Estimated by a model fitted to DFT

{"formula": "monoclinic HfO2", "case": "W_Hf-Ni_i pair", "xc": "ML-estimated HSE06", "remark": "shallow levels aren't counted", "thermodynamic -1/-2 level above the valence band [eV]": 5.17}
{"formula": "GaN", "case": "pair made of a scandium-on-gallium substitution and vanadium at an interstitial site", "xc": "ML-predicted HSE06", "E_bind for Sc(Ga) (q = 0) + vanadium(i) (q = 0) -> (Sc(Ga)-vanadium(i)) (q = 0) (positive means attraction) [eV]": 0.49}
{"formula": "3C-SiC", "case": "nearest-neighbor pair of a Na_i interstitial and substitutional S on the Si sublattice", "xc": "ML-estimated HSE06", "binding energy of the +2 complex [eV]": -0.22}
{"formula": "θ-Al2O3", "sg": "C2/m", "case": "Sc_Al-Se_O pair", "xc": "ML-estimated HSE06", "binding energy for all-neutral constituents [eV]": 0.06}
{"formula": "AlN", "sg": "P63mc", "case": "potassium migration by the vacancy mechanism, wurtzite, on Al's site, paired with a vacancy of Al, charge -5", "xc": "ML-predicted r2SCAN", "migration barrier [eV]": 2.81}